AgSeF5 (space group Cc)
functional: ML-DFT (r2SCAN)
atomic volume: 15.1 A^3/atom

CaMg2Cu6Sn6 (space group P4/nmm)
functional: ML-DFT (r2SCAN)
minimum plasma energy ħω_p: 4.26 eV